Task: estimate the ML-DFT (r2SCAN) result for LaCo2Si2B (space group P4/mmm).
Answer: colour CIELAB (L*) 72.2

Q: What does ML-DFT (r2SCAN) give for monoclinic Ag2 N2 Sc3 Y3 (space group C2/c, #15)?
A: The colour CIELAB (L*) is 70.2.

Task: estimate the ML-DFT (r2SCAN) result for Mg6AlSn2 (space group P-62m).
Answer: colour CIELAB (L*) 87.6

Q: What does ML-DFT (r2SCAN) give for tetragonal Pd3 Sb4 Sr2 (space group I4/mmm, #139)?
A: The colour CIELAB (L*) is 74.6.

Task: estimate the ML-DFT (r2SCAN) result for trigonal Ca1 Mg8 Rh4 (space group P3m1, #156).
Answer: colour CIELAB (L*) 79.5

Task: estimate the ML-DFT (r2SCAN) result for Cu6Ga5 (space group P1).
Answer: colour CIELAB (L*) 88.1

Q: What does ML-r2SCAN+rVV10 give for hexagonal La1 Pd1 Sn1 (space group P6₃/mmc, #194)?
A: The colour CIELAB (L*) is 70.5.

Q: What does ML-DFT (r2SCAN) give for tetragonal Co5 Cr5 Fe5 Hf3 Ti2 (space group P4mm, #99)?
A: The colour CIELAB (L*) is 79.1.